compound  symmetry  functional  shear modulus [GPa]
Bi15SbTe2Pd6Pt3  R-3m  ML-r²SCAN  23.1
CsFeGaF6  Imma  ML-r2SCAN+U+rVV10  29.2
ordered InSe0.75S0.25  I4/mcm  ML-r2SCAN+rVV10  23.3
Y2MnPdO6  P2_1/c  ML-r2SCAN+U  72